# Estimates from a network trained on simulations for known or invented materials

AgYSrSe3 [Cmcm], at 300 K
functional: ML-r2SCAN+rVV10
κ_ph with boundary scattering for 100 nm grains: 1.06 W/mK